Estimates, from a fitted model

For each compound: ML-estimated forbidden gap [eV]; ML-estimated thermal conductivity k [W/mK]; ML-estimated highest optical phonon frequency [cm⁻¹]
BaAg2Se2 1.6, 0.64, 163
RbTa2BaS10 2.0, 0.81, 516
tungsten tetrafluoride (WF4) 2.0, 3.84, 677
CrAg9I3C3 1.0, 0.68, 724
BaLaAgO3 3.3, 1.52, 538
Li2TeS2.7Se0.3 1.9, 1.18, 392
TlAgS2 1.3, 1.06, 314
Mn0.75Zn0.25GeN2 2.7, 9.5, 815
RhBr3 (C2/m) 1.5, 1.98, 250
RuSb(SeS3)3 1.5, 1.70, 476
Sr3TeSb2O9 3.5, 1.16, 770
Na4Zn(GeS3)2 3.1, 1.10, 415
NaCdP 1.1, 2.43, 247
MgSiAg2O4 2.9, 1.30, 949
Nb6VP3O25 3.2, 2.47, 1178
BInTeO6 3.7, 9.2, 1104
MgScGa2O4 3.4, 6.8, 660
Cs1.33Bi0.67O3 2.4, 0.99, 737
Ag0.455Na0.195Bi0.45I2 1.7, 0.224, 163
LuGaO3 4.6, 9.9, 705
NiO2(SN)2 2.4, 3.89, 1495
Mg0.2Cd0.8Cu2O3 1.2, 3.31, 594
Te0.25S0.75 2.0, 1.60, 403
SrCS3 3.8, 1.01, 1155
Al0.135Ga0.3468Ge0.0182In0.5P 2.0, 7.3, 421
Sr4MgCl2O12 5.6, 1.17, 1024
KLi2BiS3 2.0, 0.84, 408
Fe(OCS)2 2.8, 3.33, 1625
In2Dy3O7I 3.5, 2.47, 686
CuIn0.18Sc0.82Se2 1.1, 1.34, 268
Al2ZnSe3.84Mg0.16 3.4, 2.92, 389
SnSe0.67S0.3I0.012O0.018 0.9, 0.86, 275